Surrogate-model predictions

crystal & method & work of separation [J/m2] \\
\hline
P4/mmm TiAlN2(001) [rock salt (100)] on Pa-3 PdAs2(110) & surrogate r²SCAN+rVV10 & 1.8 \\
Au(111) grown on LaRh(010) & surrogate r²SCAN+rVV10 & 2.3 \\